## ZnS0.125Te0.875/Zn0.625Cd0.375S0.5Te0.5 heterostructure, coherently strained to (001)-oriented ZnSe
ML-HSE06 + SOC results
estimated bandgap of Zn0.625Cd0.375S0.5Te0.5: 1.69 eV

## In0.5Al0.0625Ga0.4375As/InAs on InP(110)
ML-HSE06 + SOC results
estimated bandgap of InAs: 0.350 eV

## In0.375Ga0.625As0.5Sb0.5/InAs0.8125Sb0.1875 on GaSb(001)
ML-HSE06 + SOC results
estimated bandgap of InAs0.8125Sb0.1875: 0.107 eV

## In0.5Al0.5As0.8125Sb0.1875/Al0.125Ga0.875Sb heterostructure, coherently strained to (001)-oriented GaAs
ML-HSE06 + SOC results
estimated bandgap of Al0.125Ga0.875Sb: 0.573 eV

## Al0.375Ga0.625As/Zn0.5Mg0.5S0.5Se0.5 heterostructure, coherently strained to (001)-oriented GaAs
ML-HSE06 + SOC results
estimated bandgap of Zn0.5Mg0.5S0.5Se0.5: 3.24 eV

## Al0.6875Ga0.3125As/In0.375Ga0.625P on Hg0.1875Zn0.8125S(110)
ML-HSE06 + SOC results
estimated bandgap of In0.375Ga0.625P: 1.84 eV

## Al0.125Ga0.875As0.5625Sb0.4375/GaAs on In0.6875Al0.3125P(001)
ML-HSE06 + SOC results
estimated bandgap of GaAs: 1.02 eV

## In0.5Ga0.5P/Zn0.9375Mg0.0625S0.125Se0.875 on Al0.75Ga0.25As(110)
ML-HSE06 + SOC results
estimated bandgap of Zn0.9375Mg0.0625S0.125Se0.875: 2.42 eV

## Al0.8125Ga0.1875As/Al0.375Ga0.625As heterostructure, coherently strained to (001)-oriented GaAs
ML-HSE06 + SOC results
estimated bandgap of Al0.375Ga0.625As: 1.81 eV

## GaP/In0.1875Al0.625Ga0.1875P on Al0.25Ga0.75P(110)
ML-HSE06 + SOC results
estimated bandgap of In0.1875Al0.625Ga0.1875P: 1.91 eV

## Zn0.375Cd0.625S0.0625Se0.9375/In0.1875Al0.8125As0.5Sb0.5 on In0.375Al0.625As(001)
ML-HSE06 + SOC results
estimated bandgap of In0.1875Al0.8125As0.5Sb0.5: 1.40 eV

## In0.375Ga0.625Sb/ZnTe heterostructure, coherently strained to (001)-oriented CdSe
ML-HSE06 + SOC results
estimated bandgap of ZnTe: 1.96 eV

## In0.5Al0.375Ga0.125As/In0.125Al0.875As0.3125Sb0.6875 heterostructure, coherently strained to (001)-oriented InP
ML-HSE06 + SOC results
estimated bandgap of In0.125Al0.875As0.3125Sb0.6875: 1.25 eV

## In0.0625Ga0.9375As/In0.125Ga0.875P heterostructure, coherently strained to (001)-oriented AlAs0.125P0.875
ML-HSE06 + SOC results
estimated bandgap of In0.125Ga0.875P: 2.18 eV

## In0.25Al0.75As/MgS0.3125Te0.6875 heterostructure, coherently strained to (001)-oriented CdTe
ML-HSE06 + SOC results
estimated bandgap of MgS0.3125Te0.6875: 2.20 eV

## Cd0.875Mg0.125S/Ge on Si0.75Ge0.25(001)
ML-HSE06 + SOC results
estimated bandgap of Ge: 0.64 eV

## GaAs0.625Sb0.375/Zn0.4375Mg0.5625S heterostructure, coherently strained to (110)-oriented GaAs
ML-HSE06 + SOC results
estimated bandgap of Zn0.4375Mg0.5625S: 3.63 eV

## In0.6875Ga0.3125As/In0.6875Al0.3125P heterostructure, coherently strained to (110)-oriented AlP0.875Sb0.125
ML-HSE06 + SOC results
estimated bandgap of In0.6875Al0.3125P: 1.69 eV

## In0.6875Al0.3125P/In0.5Ga0.5As0.875P0.125 heterostructure, coherently strained to (001)-oriented ZnSe
ML-HSE06 + SOC results
estimated bandgap of In0.5Ga0.5As0.875P0.125: 0.88 eV

## In0.25Ga0.75Sb/Al0.75Ga0.25As0.5Sb0.5 on InP(001)
ML-HSE06 + SOC results
estimated bandgap of Al0.75Ga0.25As0.5Sb0.5: 1.56 eV

## In0.3125Ga0.6875P/In0.75Ga0.25As0.25Sb0.75 on InP(001)
ML-HSE06 + SOC results
estimated bandgap of In0.75Ga0.25As0.25Sb0.75: 0.139 eV

## Zn0.25Mg0.75S/GaAs on GaAs(001)
ML-HSE06 + SOC results
estimated bandgap of GaAs: 1.30 eV

## In0.3125Ga0.6875As/GaAs0.375Sb0.625 heterostructure, coherently strained to (001)-oriented Al0.0625Ga0.9375Sb
ML-HSE06 + SOC results
estimated bandgap of GaAs0.375Sb0.625: 0.327 eV

## AlAs0.0625P0.9375/In0.5Al0.5P heterostructure, coherently strained to (001)-oriented GaAs
ML-HSE06 + SOC results
estimated bandgap of In0.5Al0.5P: 2.21 eV

## InAs0.375P0.625/CdSe heterostructure, coherently strained to (001)-oriented InP
ML-HSE06 + SOC results
estimated bandgap of CdSe: 1.30 eV

## ZnO/In0.3125Al0.6875N heterostructure, coherently strained to (10−10)-oriented GaN
ML-HSE06 + SOC results
estimated bandgap of In0.3125Al0.6875N: 2.85 eV

## GaAs/Si0.6875Ge0.3125 on Ge(110)
ML-HSE06 + SOC results
estimated bandgap of Si0.6875Ge0.3125: 0.89 eV

## Al0.4375Ga0.5625P0.6875Sb0.3125/AlAs heterostructure, coherently strained to (110)-oriented GaSb
ML-HSE06 + SOC results
estimated bandgap of AlAs: 1.01 eV

## GaAs0.875P0.125/Al0.9375Ga0.0625As heterostructure, coherently strained to (001)-oriented In0.375Ga0.625As
ML-HSE06 + SOC results
estimated bandgap of Al0.9375Ga0.0625As: 1.74 eV

## Zn0.0625Mg0.9375S/Zn0.5625Mg0.4375S0.625Te0.375 heterostructure, coherently strained to (001)-oriented ZnSe
ML-HSE06 + SOC results
estimated bandgap of Zn0.5625Mg0.4375S0.625Te0.375: 2.27 eV

## In0.4375Al0.375Ga0.1875P/AlAs heterostructure, coherently strained to (001)-oriented GaAs
ML-HSE06 + SOC results
estimated bandgap of AlAs: 1.97 eV

## Al0.125Ga0.875N/Cd0.0625Zn0.9375O heterostructure, coherently strained to (10−10)-oriented GaN
ML-HSE06 + SOC results
estimated bandgap of Cd0.0625Zn0.9375O: 2.37 eV